Estimated by a model fitted to DFT

| Crystal | System | Method | Binding energy (positive if they attract) (C_i(+1) + Fe_i(+1) → C_i–Fe_i(+2)) [eV] |
|---|---|---|---|
| monoclinic HfO2 | C interstitial paired with a Fe interstitial | ML-HSE06 | 0.52 |